Approximate values: calculated results with some random noise added.

For reference, the approximate hybrid DFT (HSE06) (0/-1) acceptor level below the conduction band for the bismuth-carbon pair (Bi_Si–C_Si) in c-Si is about -0.4 eV.
The approximate PBE0 prediction for the metastable (0/-1) acceptor level above the valence band of the tin-vacancy pair (Sn_In–V_Zn) in indium gallium zinc oxide InGaZnO4 (P2/m, ordered alloy) (remark: Sn_In–v_Zn can rearrange into a lower defect) is about 1.16 eV.
For a vacancy of O next to a vacancy of O in HfSiO4 (I41/amd), we find the approximate hybrid DFT (HSE06) (-2/-3) triple acceptor level above the valence band to be 6.90 eV.
This section concerns diffusion of the Sn_Ir-V_Ir complex in fcc Ir (Fm-3m), whose peak energy of the highest guest-atom jump in approximate DFT (r2SCAN) is 0.8 eV.
Based on approximate hybrid DFT (HSE06), the binding energy for neutral pair from neutral constituents (energy released on pairing) for the nitrogen-vacancy pair (N_O–V_O) in indium gallium zinc oxide InGaZnO4 (P2/m, ordered alloy) is estimated at 0.86 eV.
We report the approximate DFT (r2SCAN) lowest obtained energy ΔE_min at 4.59 Å defect spacing and charge -4, measured from the closest-pair configuration for C on O's site next to Sr on Hf's site in HfO2 (Pca21) as -0.86 eV.
Turning to P21/c SrNb2O6(010)/R-3c PrAlO3(10-14) (remark: 4f levels left out), the approximate r²SCAN+rVV10 with HSE06 band edges ΔE_v (film relative to the substrate) amounts to about -0.83 eV.
The approximate r²SCAN with HSE06 band edges Schottky barrier to the conduction band for a ScIr/CdS(000-1) Schottky contact (remark: this method failed its lab check) is 0.80 eV.
When the manganese-hydrogen pair (Mn_Ga–H_i) in wurtzite GaN is treated with approximate hybrid DFT (HSE06), the binding energy for p-type limit, E_F = E_v (energy released on pairing) is -0.4 eV.
In the case of the bromine-vacancy pair (Br_Te–V_Cd) in sphalerite-type CdTe, the binding energy for E_F = E_v + E_g/2 (energy released on pairing) from approximate hybrid DFT (HSE06) is about 0.9 eV.
The energy at the substitutional site in the second Si atomic layer relative to the main interface site for Te in place of Ge or Si at the interface of Si0.5Ge0.5 on Si(001) (1.69×10¹⁴ per cm²) (remark: the alloy is an ordered stand-in), according to approximate hybrid DFT (HSE06), is 0.0 eV.
The approximate r²SCAN (Ansatz, on a learned potential's structure, coarse mesh) data give the segregation energy normalised per defect for the (11-22) ruthenium grain boundary containing an interstitial oxygen impurity in cavity 3 as about -0.01 eV.
For reference, the approximate DFT (r2SCAN) binding energy for Sn_In[+1] + V_O[+2] → (Sn_In-V_O)[+3] (energy released on pairing) for the tin-vacancy pair (Sn_In–V_O) in c-In2O3 is about -1.0 eV.
Here the rigid work of separation for crystalline Lu3Mg on amorphous HfSiO4 (remark: a learned potential made the glass) is given by approximate DFT (r2SCAN) as 3.4 J/m2.
In the approximate hybrid DFT (HSE06) description of Na_i at the Si/Si0.75Ge0.25(001) heterointerface (1.66 x 10^14 cm^-2) (remark: the alloy is an ordered stand-in), the interfacial segregation energy (Si bulk reference) is about -0.15 eV.
We consider the arsenic-vacancy pair (As_Si–V_Si) in 4H-SiC (remark: As_Si–v_Si can rearrange into a lower defect), for which the approximate hybrid DFT (HSE06) (-2/-3) triple acceptor level above the valence band is 2.76 eV.
The predicted ΔE_seg (Al0.25Ga0.75N bulk → interface) for Sb in place of N at the interface of Al0.25Ga0.75N on GaN(0001) (2.85×10¹⁴ per cm²), using approximate hybrid DFT (HSE06), is -0.41 eV.
